Values estimated by a neural network for materials that may not exist (not simulated directly)

- Pr0.5Ti0.5O1.07N0.46 on top of GaN: ML-r²SCAN with hybrid band edges (remark: a learned potential made the glass; this method failed a lab check; 4f levels left out) electron barrier 0.8 eV
- MnGe (P213): ML-r2SCAN mean linear thermal expansion at 300 K 27 ppm/K
- Si14H21C7O3(0 0 1) slab (P-1): ML-r2SCAN ionization energy 5.5 eV
- PbZr0.25Ge0.75O3/NaSbO3 on Ba0.5Pb0.5Hf0.75Ti0.25O3(001): an ML model of a dielectric-dependent hybrid + spin-orbit coupling (remark: this method failed a lab check) hole barrier from the first layer into the second 1.1 eV
- LiHfAgAs2 (P3m1): ML-HSEsol electronic permittivity 16
- R-3m Sb(0001) on Ima2 Ba2In2O5(100): ML-r²SCAN+rVV10 (remark: this method failed a lab check) work of separation 1.4 J/m²
- BaCuOsO5 (C2/c): ML-r2SCAN estimated band gap 0.0 eV
- amorphous Si65Al35 oxynitride with 32% N: ML-r2SCAN (remark: a learned potential made the glass) estimated gap with tail states 3.7 eV
- Ba4As2O(101) deposited on HfS2(0001): ML-r²SCAN+rVV10 (remark: this method failed a lab check) work of separation 0.7 J/m²
- Ga0.6875Al0.3125N/Al0.6875In0.3125N on InN(0001): ML-HSE06 + spin-orbit coupling (remark: this method failed a lab check) hole barrier from the first layer into the second 0.1 eV
- GaAl2V3O12 (C2): ML-r²SCAN, quasi-harmonic to first order mean linear thermal expansion at 300 K by r2SCAN 13 10⁻⁶/K
- BaSr3Sn4S12 (Cm): ML-r2SCAN shear modulus 22 GPa